# Approximate values from a learned model for known or invented materials (not calculations)

Crystal	Symmetry	Method	Transverse sound speed [km/s]
GdFe₂Be₂C	I4/mmm	ML-DFT-r2SCAN	3.20
Sc4GaSiC2	P-6m2	ML-DFT-r2SCAN	4.33
BaLa₁₉	P4/mmm	ML-DFT-r2SCAN	1.55
Sr₃HoZn₃S₈	C2	ML-r²SCAN+rVV10	2.46
Ba4Au3Ta	Pmm2	ML-DFT-r2SCAN	1.24
CaPd₉Bi₂	P4/mmm	ML-DFT-r2SCAN	1.99
Ba₂Sr₄AgRh₃O₁₄	I4/mmm	ML-DFT-r2SCAN	3.08
CsTlF₄	P1	ML-DFT-r2SCAN	1.46